formula  theory  remark  result
amorphous As39Si20Ge10S31  ML-r2SCAN+D3  a learned potential made the glass  estimated bandgap without tail states 1.71 eV
amorphous Si60Al30Ti10 oxide  ML-r²SCAN  a learned potential made the glass  estimated bandgap energy with band tails included 3.19 eV
amorphous antimony-selenium (32 at.% Sb and 68 at.% Se)  ML-r2SCAN+D3  a learned potential made the glass  estimated bandgap without tail states 1.05 eV
amorphous S28Si28Se21Te23  ML-HSE06  a learned potential made the glass  estimated bandgap without tail states 2.47 eV
amorphous germanium-silicon-selenium (36 at.% Ge, 6 at.% Si and 58 at.% Se)  ML-r2SCAN+D3  a learned potential made the glass  estimated bandgap without tail states 1.70 eV
amorphous Al20.1Ta8.5Si6.7O64.7  ML-HSE06  a learned potential made the glass  estimated bandgap energy with band tails included 5.04 eV
amorphous Y50Al43Sc7 oxynitride with 33% N  ML-r²SCAN  a learned potential made the glass  estimated bandgap energy with band tails included 2.95 eV
amorphous Si10Ge6Se60S24  ML-r2SCAN+D3  a learned potential made the glass  estimated bandgap without tail states 1.94 eV
amorphous barium-gallium-tellurium-selenium (18 at.% Ba, 17 at.% Ga, 33 at.% Te and 32 at.% Se)  ML-r2SCAN+D3  a learned potential made the glass  estimated bandgap without tail states 1.57 eV
amorphous scandium-silicon-tellurium-selenium (9 at.% Sc, 13 at.% Si, 65 at.% Te and 13 at.% Se)  ML-r2SCAN+D3  a learned potential made the glass  estimated bandgap without tail states 1.19 eV
amorphous silicon-antimony-selenium (6 at.% Si, 58 at.% Sb and 36 at.% Se)  ML-r2SCAN+D3  a learned potential made the glass  estimated bandgap without tail states 1.13 eV
amorphous La20.8Bi9.6Al9.6O60  ML-HSE06  a learned potential made the glass  estimated bandgap energy with band tails included 4.01 eV